Estimated by a model fitted to DFT

Compound, Method, Remark, Result
R-3c TeO3(0001) on P-3m1 CaMg2Sb2(0001), ML-predicted r²SCAN+rVV10, -, separation work 3.21 J/m^2
Ca4Sb2O(001) [I4/mmm] with a CuAl2(101) [I4/mcm] overlayer, ML-predicted r²SCAN+rVV10, this method failed a lab check: work of separation, separation work 0.97 J/m^2
P63/mmc Os(10-11) on Fm-3m Ba2MgWO6(111), ML-predicted r²SCAN+rVV10, this method failed a lab check: work of separation, separation work 1.64 J/m^2
Nb6C5(11-1) [C2/m] with a TaNi2(001) [I4/mmm] overlayer, ML-predicted r²SCAN+rVV10, -, separation work 4.17 J/m^2
Ag(111) [Fm-3m] with a Ti3Se4(10-10) [P6_3/m] overlayer, ML-predicted r²SCAN+rVV10, -, separation work 1.15 J/m^2
Fm-3m Yb(100) on Pm-3m Cu3Au(111), ML-predicted r²SCAN+rVV10, -, separation work 2.5 J/m^2
Os(0001)/N-terminated Ti3AlN(001) stack, ML-predicted r²SCAN+rVV10, "this method has passed no lab check, and failed one on pairs that react", ideal work of separation (W_sep) 4.49 J/m^2
Cu(111)/diamond-type C(001) stack, ML-predicted r²SCAN+rVV10, this method failed its lab check, ideal work of separation (W_sep) 2.69 J/m^2